Surrogate-model predictions

At the surrogate HSE06 level, a nearest-neighbor pair of a Na atom at an interstitial site and N on the O site in monoclinic HfO2 (P21/c) shows a fixed-charge binding energy for N_O(+2) + Na_i(+1) → N_O–Na_i(+3) of -0.39 eV.

According to ML-predicted HSE06, the Pd_Si-Li_i complex in silicon has a pair binding energy at total charge +1 of 0.32 eV.